Estimates for ideal, clean interfaces

According to ML-r²SCAN+rVV10, a Hf2Si(001)/LaBi(100) stack has a work of separation of 2.16 J/m².
According to ML-r²SCAN+rVV10, a Nb2GaC(0001)/HoHg(110) stack has a work of separation of 3.35 J/m².
At the ML-r²SCAN+rVV10 level, a MnPt(001)/Pt(111) stack shows a work of separation of 4.95 J/m².
According to ML-r²SCAN+rVV10, Ni(001) in contact with Ca-terminated orthorhombic perovskite-structured CaTiO3(010) (remark: this method failed a lab check: a work of adhesion's change between two substrates) has a work of separation of 1.39 J/m².
According to ML-r²SCAN+rVV10, an As(0001)/TiSi2(010) (Fddd) stack has a work of separation of 0.88 J/m².
According to ML-r²SCAN+rVV10, Fm-3m Cu(110) on Imma Zn2SnO4(010) [spinel (110)] (remark: this method failed a lab check: work of separation) has a work of separation of 2.22 J/m².
According to ML-r²SCAN+rVV10, Cu(111) in contact with Sr-terminated cubic perovskite-structured SrVO3(001) (remark: this method has passed no lab check, and failed one on pairs that react) has a work of separation of 1.04 J/m².
According to ML-r²SCAN+rVV10, a W5Si3(110)/NiAl(110) stack has a work of separation of 3.69 J/m².
According to ML-r²SCAN+rVV10, a Pd3B(001)/KF(100) stack (remark: this method failed a lab check: work of separation) has a work of separation of 0.41 J/m².
At the ML-r²SCAN+rVV10 level, a HfRu(100)/RbBr(110) stack (remark: this method failed a lab check: work of separation) shows a work of separation of 0.71 J/m².
According to ML-r²SCAN+rVV10, Pm-3m Pd3Sn(111) on P-6m2 WN(10-10) has a work of separation of 1.47 J/m².
According to ML-r²SCAN+rVV10, a Ta(110)/orthorhombic SrZrO3(001) stack (remark: this method failed a lab check: work of separation) has a work of separation of 2.28 J/m².
At the ML-r²SCAN+rVV10 level, a Na(111)/TaN(11-20) (P-6m2) stack shows a work of separation of 1.62 J/m².
At the ML-r²SCAN+rVV10 level, Zn(0001) in contact with anti-anatase-structured Mo2N(101) (remark: this method has passed no lab check, and failed one on pairs that react) shows a work of separation of 2.23 J/m².
According to ML-r²SCAN+rVV10, a Li(110)/MgBr2(0001) stack (remark: this method failed a lab check: work of separation) has a work of separation of 0.27 J/m².
At the ML-r²SCAN+rVV10 level, a NbSi2(10-10)/AgI(110) stack (remark: this method failed a lab check: work of separation) shows a work of separation of 1.33 J/m².
At the ML-r²SCAN+rVV10 level, an In(001)/LiC(101) stack (remark: this method failed a lab check: work of separation) shows a work of separation of 0.4 J/m².
According to ML-r²SCAN+rVV10, a TaIr3(100)/Ni3S2(01-12) stack has a work of separation of 4.12 J/m².
According to ML-r²SCAN+rVV10, RuAl(110) on Ca-ended CaSnO3(010) (orthorhombic perovskite structure) (remark: this method failed a lab check: a work of adhesion's change between two substrates) has a work of separation of 1.15 J/m².
According to ML-r²SCAN+rVV10, a FePt(101)/CdTe(110) stack (remark: this method failed a lab check: work of separation) has a work of separation of 1.23 J/m².
At the ML-r²SCAN+rVV10 level, P63/mmc Tc(10-10) on I4/mcm W5Si3(110) shows a work of separation of 5.01 J/m².
At the ML-r²SCAN+rVV10 level, a TiB2(0001)/KTbS2(0001) stack (remark: this method failed a lab check: work of separation) shows a work of separation of 0.8 J/m².
According to ML-r²SCAN+rVV10, an OsSb2(110)/AgGaSe2(101) stack has a work of separation of 0.66 J/m².
At the ML-r²SCAN+rVV10 level, a Ga2AsP(100) [zincblende (110)]/Y2Si2O7(110) stack shows a work of separation of 0.7 J/m².
According to ML-r²SCAN+rVV10, a ThS2(100)/SrF2(110) stack has a work of separation of 0.28 J/m².
According to ML-r²SCAN+rVV10, an Ag(100)/MgPd(111) stack has a work of separation of 2.26 J/m².
At the ML-r²SCAN+rVV10 level, a Rh(100)/CrO2(100) stack shows a work of separation of 2.19 J/m².
According to ML-r²SCAN+rVV10, a GdScO3(001)/AlInAs2(100) [zincblende (110)] stack has a work of separation of 1.96 J/m².
At the ML-r²SCAN+rVV10 level, P63/mmc Ho(0001) on Cmcm ZrSi2(001) shows a work of separation of 3 J/m².
At the ML-r²SCAN+rVV10 level, a NbAu2(11-20)/BAs(110) stack (remark: this method failed a lab check: work of separation) shows a work of separation of 2.43 J/m².
According to ML-r²SCAN+rVV10, Im-3m V(110) on R-3m Sr3V2O8(0001) (remark: this method failed a lab check: work of separation) has a work of separation of 1.34 J/m².
At the ML-r²SCAN+rVV10 level, P-31m Ta2N(10-10) on R-3m NaHF2(11-20) (remark: this method failed a lab check: work of separation) shows a work of separation of 1.07 J/m².